tetragonal InNi7P2 (I4/mmm, No. 139); ML-r2SCAN meta-GGA; interband part of Im ε(ω) at a photon energy of 0.5 eV 61
triclinic LaPuSi4 (P1, No. 1); ML-r2SCAN meta-GGA; interband part of Im ε(ω) at a photon energy of 0.5 eV 55
Cr6Rh7Ga16 (Fm-3m); ML-r2SCAN meta-GGA; interband part of Im ε(ω) at a photon energy of 0.5 eV 63
orthorhombic NiTa2Zn (Pmm2, No. 25); ML-r2SCAN meta-GGA; interband part of Im ε(ω) at a photon energy of 0.5 eV 70
orthorhombic Al3LaRu2 (Cmcm, No. 63); ML-r2SCAN meta-GGA; interband part of Im ε(ω) at a photon energy of 0.5 eV 80
tetragonal Au7Cs3Hf6Pd5Zn (P-421m, No. 113); ML-r2SCAN meta-GGA; interband part of Im ε(ω) at a photon energy of 0.5 eV 39.5
Pd4MgAu4 (I4/mmm); ML-r2SCAN meta-GGA; interband part of Im ε(ω) at a photon energy of 0.5 eV 42.4
cubic Pt3Y (Pm-3m, No. 221); ML-r2SCAN meta-GGA; interband part of Im ε(ω) at a photon energy of 0.5 eV 13.9
cubic AlCoRuTa (F-43m, No. 216); ML-r2SCAN meta-GGA; interband part of Im ε(ω) at a photon energy of 0.5 eV 25.9
orthorhombic CeMoO8RuSbTa2 (Immm, No. 71); ML-r2SCAN meta-GGA; interband part of Im ε(ω) at a photon energy of 0.5 eV 6.8
rhombohedral IrPdSb6 (R-3, No. 148); ML-r2SCAN+rVV10; interband part of Im ε(ω) at a photon energy of 0.5 eV 36.2
trigonal Co2Hg12La2SmTi2 (P-3m1, No. 164); ML-r2SCAN meta-GGA; interband part of Im ε(ω) at a photon energy of 0.5 eV 75
Y2Ga8Co9P (P-43m); ML-r2SCAN meta-GGA; interband part of Im ε(ω) at a photon energy of 0.5 eV 50
IrAgMg6 (Cmc21); ML-r2SCAN meta-GGA; interband part of Im ε(ω) at a photon energy of 0.5 eV 108
tetragonal Au8Mg2Pd (P-4, No. 81); ML-r2SCAN meta-GGA; interband part of Im ε(ω) at a photon energy of 0.5 eV 100
Ca4Pd2Nb5 (P2/m); ML-r2SCAN meta-GGA; interband part of Im ε(ω) at a photon energy of 0.5 eV 69
monoclinic Co3IrLa8 (Cm, No. 8); ML-r2SCAN meta-GGA; interband part of Im ε(ω) at a photon energy of 0.5 eV 65
Ca2Si2Sb8Pd19Rh (Cmm2); ML-r2SCAN meta-GGA; interband part of Im ε(ω) at a photon energy of 0.5 eV 79
trigonal Ge2Sn7 (P-31m, No. 162); ML-r2SCAN meta-GGA; interband part of Im ε(ω) at a photon energy of 0.5 eV 33.6
tetragonal Cu6HLuO8 (P4/mmm, No. 123); ML-r2SCAN meta-GGA; interband part of Im ε(ω) at a photon energy of 0.5 eV 5.0
monoclinic As2IrLa2Rh (C2/m, No. 12); ML-r2SCAN meta-GGA; interband part of Im ε(ω) at a photon energy of 0.5 eV 39.8
monoclinic CoFeGaZn (C2/c, No. 15); ML-r2SCAN meta-GGA; interband part of Im ε(ω) at a photon energy of 0.5 eV 44.1
orthorhombic Pd6SbSn (Pmm2, No. 25); ML-r2SCAN meta-GGA; interband part of Im ε(ω) at a photon energy of 0.5 eV 66
orthorhombic CoCr2Ir (Cmmm, No. 65); ML-r2SCAN meta-GGA; interband part of Im ε(ω) at a photon energy of 0.5 eV 86